Estimates, from a fitted model

For each compound: ML-estimated electrical resistivity [μΩ·cm]; ML-estimated Debye temperature θ_D [K]; ML-estimated formation enthalpy [eV per atom]
WZr2, 52 220 -0.04
Nd<sub>5</sub>CuPd, 170 160 -0.33
CeSn3Pt, 65 200 -0.75
Ce<sub>6</sub>Pt<sub>13</sub>N<sub>4</sub>, 110 220 -1.10
YbV3O, 130 350 -1.17
AlV<sub>6</sub>Sn<sub>6</sub>, 160 390 -0.18
K<sub>0.95</sub>Ni<sub>1.86</sub>Se<sub>0.34</sub>O<sub>1.66</sub>, 130 300 -1.17
SrSb<sub>2</sub>Co<sub>2</sub>, 79 220 -0.46